# Approximate values from a learned model

According to ML-DFT-r2SCAN, Gd$_4$YSc$_3$Al$_8$O$_{24}$ [Pmn2$_1$] (T = 300 K) has a lattice thermal conductivity in 100 nm grains of 3.8 W/(m K).
At the ML-DFT-r2SCAN level, Ca2InSbN4 [Pmn21] (at 300 K) shows a lattice thermal conductivity in 100 nm grains of 9 W/(m K).
According to ML-r2SCAN+rVV10, Zn$_3$BeS$_4$ [I-42m] (T = 300 K) has a lattice thermal conductivity in 100 nm grains of 7 W/(m K).
According to ML-DFT-r2SCAN, Mg$_4$Cu$_2$SiAg$_8$F$_{24}$ [P1] (T = 300 K) has a lattice thermal conductivity in 100 nm grains of 0.7 W/(m K).
At the ML-r2SCAN+rVV10 level, HgMn$_3$Te$_4$ [P-4m2] (T = 300 K) shows a lattice thermal conductivity in 100 nm grains of 0.9 W/(m K).
At the ML-DFT-r2SCAN level, Ba$_3$SrCuTe$_3$AsO$_8$ [P3m1] (T = 300 K) shows a lattice thermal conductivity in 100 nm grains of 0.9 W/(m K).
At the ML-r2SCAN+U level, PrCrSeO$_6$ [P-31c] (T = 300 K) shows a lattice thermal conductivity in 100 nm grains of 6 W/(m K).
At the ML-r2SCAN+rVV10 level, Ba$_3$Te$_2$S [C2/c] (T = 300 K) shows a lattice thermal conductivity in 100 nm grains of 1.8 W/(m K).